Estimates, from a fitted model

# ML-estimated highest phonon frequency [cm⁻¹]; ML-estimated formation enthalpy [eV atom⁻¹]; ML-estimated Debye temperature [K]; ML-estimated shear modulus [gigapascals]
nickel carbide (Ni2C) | 740, 0.07, 448, 72
rubidium potassium oxide (Rb0.02K0.98O5.67) | 1400, -0.42, 227, 6.8
magnesium rhenium oxide (Mg2Re2O7) | 750, -2.15, 543, 89
SbYb4S8 | 340, -1.75, 248, 28.7
silver gold oxide (Ag3Au2O) (P21/c, monoclinic) | 360, -0.12, 158, 22.2
silver tin nitride (AgSnN) | 640, 0.25, 222, 30.2
LiBr0.75Cl0.25 | 210, -1.89, 280, 17.1
barium terbium manganese oxide (BaTb2MnO6) | 690, -3.22, 390, 69
cadmium silicide (Cd2Si) | 210, 0.02, 273, 33.3
Sb2Pt3Se8 | 240, -0.37, 186, 21.1
Sr2KIO6 | 720, -2.05, 366, 39.2
dysprosium zinc germanide (Dy4Zn5Ge6) | 240, -0.60, 315, 50
ScGa2SbO6 | 810, -2.41, 404, 44.7
Na2RuS3 | 390, -0.86, 268, 19.0
Rb2Sr2ScF9 | 490, -3.90, 304, 22.3
TiScBiPbO6 | 770, -2.50, 325, 46.5
OI (F-43m, cubic) | 630, -0.19, 143, 8.7
cesium lithium gallium iodide (Cs2LiGaI6) | 240, -1.28, 109, 5.6
Si0.8Ga0.2 | 490, 0.02, 480, 51
PdBiTe2.89S0.11 | 200, -0.25, 159, 18.5
Se4GeAs2 | 260, -0.20, 213, 19.9
NdFe3(AlO3)4 | 800, -2.81, 678, 106
strontium praseodymium iron oxide (SrPrFeO4) | 650, -2.91, 439, 66
Ba3Li2Bi2Mo8O25 | 840, -2.23, 396, 57